| crystal | space group | theory | result |
|---|---|---|---|
| Au6Ag2Al3TiZr2 | C2/c | ML-r²SCAN | shear modulus 44.1 GPa |
| C4H6Ag2Mo4N6O13 | P-1 | ML-r2SCAN+rVV10 | estimated energy gap 1.94 eV |